Estimated by a model fitted to DFT

GdInO3(11-20) on top of CuSbS2(001) by ML-r2SCAN+rVV10 → interface separation energy 0.89 J/m2
Nb3B4(001) on top of Ag3PS4(100) by ML-r2SCAN+rVV10 (remark: this method failed a lab check: work of separation) → interface separation energy 2.65 J/m2
Ga2AsP(112) [zincblende (110)] on top of YCrO3(001) by ML-r2SCAN+rVV10 → interface separation energy 1.61 J/m2
FeRh(100) on top of Pt2Ge3(100) by ML-r2SCAN+rVV10 → interface separation energy 3.49 J/m2
P4/mmm TiAl(101) on I41/amd ThSiO4(100) by ML-r2SCAN+rVV10 (remark: this method failed a lab check: work of separation) → interface separation energy 1.28 J/m2
Bi2Te3(0001) on top of Bi2Te2Se(0001) by ML-r2SCAN+rVV10 → interface separation energy 0.3 J/m2
Pnma Ca3SiO(110) on R-3m CdCl2(0001) by ML-r2SCAN+rVV10 → interface separation energy 0.6 J/m2
YOF(0001) on top of MgCl2(0001) by ML-r2SCAN+rVV10 → interface separation energy 0.29 J/m2
rhombohedral MoS2(0001) on top of TiO2(101) [P42/mnm] by ML-r2SCAN+rVV10 → interface separation energy 0.36 J/m2
Ti5Al2C3(0001) on top of SrTa4O11(10-12) by ML-r2SCAN+rVV10 (remark: this method failed a lab check: work of separation) → interface separation energy 2.97 J/m2
Ru(0001)–BeAl2O4(100) interface by ML-r2SCAN+rVV10 (remark: this method failed a lab check: a work of adhesion's change between two substrates) → work of interfacial separation per unit area 1.69 J/m2
P4/nmm ZrSiSe(001) on P-421c Pd4S(110) by ML-r2SCAN+rVV10 → interface separation energy 1.53 J/m2